crystal  symmetry  system  method  remark  result
triclinic ordered Zr0.75Ti0.25O2  P1  temperature: 300  ML-r²SCAN  -  direction-averaged phonon thermal conductivity of the isotopically pure crystal at room temperature from the Boltzmann transport equation with r2SCAN 4.6 W/mK
Al(001) on NbB(111) (CrB structure)  -  -  ML-r²SCAN+rVV10  this method failed a lab check  W_sep 3.32 J m⁻²
monoclinic ScY5N6  C2/m  Y self-interstitial (Y(i))  ML-DD-RSH-CAM  further charges may be stable  (+1/0) defect level above the top of the valence band 1.03 eV
AgAu on amorphous Al2O3  -  -  ML-r²SCAN  a learned potential made the glass; this method failed a lab check  effective work function (EWF) 4.45 eV
HfGeO4(001) with a Cu(001) overlayer  -  -  ML-r²SCAN+rVV10 with HSE06 band edges  -  Schottky barrier height for electrons 1.74 eV
monoclinic Be2BaCs2F8  P21  -  ML-r²SCAN  without LO-TO splitting  highest-frequency Γ mode without LO–TO splitting 865 cm^-1
amorphous Ni78B22 oxide  -  -  ML-r²SCAN with HSE06's shift  a learned potential made the glass; this method failed a lab check  predicted optical gap E_opt from Tauc extrapolation 4.21 eV
orthorhombic ordered Sr0.75Ca0.25O  Cmmm  Cl replacing O (Cl(O))  ML-HSE06  further charges may be stable  (+1/0) defect level above the top of the valence band 4.84 eV
cubic Ga2CuSe4  Fd-3m  neutral Cu vacancy (V(Cu)), copper-rich environment  ML-r²SCAN  -  E_form 1.30 eV
Nb3Mo3MgSn  Pmm2  (111) surface  ML-r²SCAN+rVV10  -  surface energy per unit area 2.52 J m⁻²
amorphous Si–B–N–H (15 at.% Si, 52 at.% B, 26 at.% N and 7 at.% H, 2.615 g/cc)  -  -  ML-r²SCAN+rVV10  a learned potential made the glass  Young's modulus (Y) 264 GPa
monoclinic Pb3Tl2I8  C2/m  -  ML-r²SCAN+rVV10  -  CBM effective mass 0.45 mₑ
tetragonal HfTh5Te4  I4/m  -  ML-r²SCAN+rVV10  -  formation energy -0.97 eV atom⁻¹
monoclinic BTaO4  P2/c  -  ML-HSE06  -  ε_s 15.7
cubic V4GeSe4S4(100)  F-43m  from the bulk band edges  ML-HSE06  -  ionization potential 5.84 eV
In0.125Ga0.875As0.25Sb0.75–In0.875Al0.125As0.875Sb0.125 heterointerface (substrate: In0.5625Ga0.4375As(001))  -  -  ML-HSE06+SOC  this method failed a lab check  ΔE_c (In0.875Al0.125As0.875Sb0.125 relative to In0.125Ga0.875As0.25Sb0.75) -0.55 eV
tetragonal Mo2Zr7Hf2N9  P4/mmm  -  ML-r²SCAN+rVV10  -  predicted bandgap energy 0.00 eV
amorphous Nb42Y31B16Al11 oxynitride with 7% N  -  -  ML-r²SCAN  a learned potential made the glass  total dielectric constant (electronic + ionic) 18.2
cubic Na2Ca2S3O12(100)  I213  -  ML-r²SCAN  -  surface energy per unit area 0.50 J m⁻²
Ti-terminated Ti2SnC(0001) with a Pt(111) overlayer  -  -  ML-r²SCAN+rVV10  this method failed a lab check  W_sep 6.14 J m⁻²
monoclinic PaAcC2(001)  P2/m  -  ML-RPBE  -  N adsorption energy (RPBE) -1.19 eV
AlMo3N5  P4/nmm  N migration by the vacancy mechanism, path: the easiest  ML-r²SCAN on a learned potential's paths  -  migration energy barrier 2.10 eV
amorphous SiMgOxNy (Si:Mg = 66:34, O:N = 78:22)  -  -  an ML model of a learned potential  -  density (d) 2.65 g/cm^3
amorphous Al43Mg42Si15 oxide  -  -  ML-r²SCAN  a learned potential made the glass  energy of formation -3.00 eV atom⁻¹
monoclinic GeF4  C2/c  -  ML-HSE06  -  predicted bandgap energy 7.64 eV
amorphous Si72H19C9 at 2.339 g/cm³  -  -  ML-r²SCAN+rVV10  a learned potential made the glass  formation energy E_f 0.23 eV atom⁻¹
amorphous SiO2/HfO2 with an oxide layer of 50% Ta and 50% P  -  -  ML-r²SCAN  a learned potential made the glass; this method failed a lab check; the HfO2 is largely crystalline  change in threshold voltage -0.409 V
body-centered tetragonal In  -  Ge in dilute solid solution  ML-r²SCAN  -  solution energy referenced to the solute's elemental chemical potential 0.75 eV
amorphous SiBCaYOxNy (Si:B:Ca:Y = 51:29:15:5, O:N = 70:30)  -  -  ML-r²SCAN with HSE06's shift  a learned potential made the glass; this method failed a lab check  predicted optical gap E_opt from Tauc extrapolation 5.30 eV
cubic ScLa3O6(111)  Ia-3  -  ML-r²SCAN  -  ionization potential 4.92 eV
tetragonal Ti6P2Ir3PdRh2  P-4m2  -  ML-r²SCAN  -  modulus of rigidity (G) 75 GPa
Cu(100)–1L-SnS2 interface  -  -  ML-r²SCAN+rVV10  -  unrelaxed work of separation W_sep 3.89 J m⁻²